LaRe2 (space group P63/mmc) by ML-DFT (r2SCAN) => bulk modulus 178 GPa
Na6Cr3FeSnF18 (space group Ibam) by ML-r²SCAN+U+rVV10 => bulk modulus 64 GPa
CuCoP8 (space group C2/c) by ML-DFT (PBEsol) => bulk modulus 127 GPa
Ba2Sr6YAs3 (space group P-4m2) by ML-r²SCAN+rVV10 => bulk modulus 21 GPa
BiZnSiBO6 (space group Pca21) by ML-DFT (r2SCAN) => bulk modulus 123 GPa
Y3CuO6 (space group P-1) by ML-r²SCAN+rVV10 => bulk modulus 154 GPa
SrGaP2N5 (space group P212121) by ML-r²SCAN+rVV10 => bulk modulus 127 GPa
Zn2NiRh3 (space group R-3m) by ML-DFT (r2SCAN) => bulk modulus 199 GPa
Sc4PdAu2 (space group I4/mmm) by ML-DFT (PBEsol) => bulk modulus 102 GPa
As4P2SeS2O18 (space group P21/c) by ML-DFT (r2SCAN) => bulk modulus 19 GPa
Ta3Te4Se2 (space group C2/m) by ML-DFT (r2SCAN) => bulk modulus 29 GPa
Cs2NiPtAl4 (space group Amm2) by ML-DFT (r2SCAN) => bulk modulus 32 GPa